Estimates, from a fitted model

For each compound: ML-estimated heat of formation [eV/atom]; ML-estimated volume per atom V₀ [Å³]; ML-estimated thermal conductivity κ [W/(m K)]
In2Te5O13 = -1.3, 14.64, 1.64
K2PtF4 = -2.3, 17.66, 1.37
FeNa2SnS4 = -0.9, 23.8, 1.74
WO2F2 = -2.4, 14.01, 2.99
ErAu5 = -0.43, 18.69, 37.8
Na3Pd2 = -0.17, 21.7, 77
SrPd3S4 = -0.9, 19.01, 2.61
Li1.02Mn0.69Sr0.31O2 = -2.3, 9.94, 2.42
Sr3As5 = -0.9, 27.7, 1.31
Na8SiTe6 = -0.9, 30.9, 0.77
NaTlS = -0.76, 25.7, 0.89
Nb8CoSi4B4C4 = -0.64, 12.00, 13.6
BeAs2 = -0.25, 19.03, 22.0
Cs6Ti3Tl2Cl20 = -2.0, 30.6, 0.414
AlSiMo = -0.44, 14.27, 13.5
Cs2SrV2SiF18 = -3.2, 16.82, 0.92
PrSeH = -1.6, 18.88, 3.07
SrMg(CO3)2 (space group R-3) = -2.4, 11.32, 3.32
TiN0.504P0.056 = -1.5, 12.27, 15.6
TiCuN2 = -0.79, 10.83, 13.7
NbGe1.67Cu0.33 (space group P63/mmc) = -0.38, 15.92, 13.3
Y5Sb2.25P0.75 = -1.2, 26.2, 2.27
cobalt(III) chloride (CoCl3) = -0.9, 21.5, 1.89
AlSb2 = -0.16, 26.9, 6.9
TmSBr = -2.3, 28.0, 2.80
Cu(ClO3)2 = -0.22, 14.18, 1.92
NaH2BrO = -1.4, 15.35, 1.41
Li3YF6 = -3.7, 10.71, 2.68
Ba4SbTlGe2As4 = -0.9, 31.4, 0.72
Cs4AgSn2I13 = -1.0, 43.5, 0.308
FeBi2O4 = -1.4, 15.49, 1.93
Ba4As2S = -1.5, 34.8, 0.67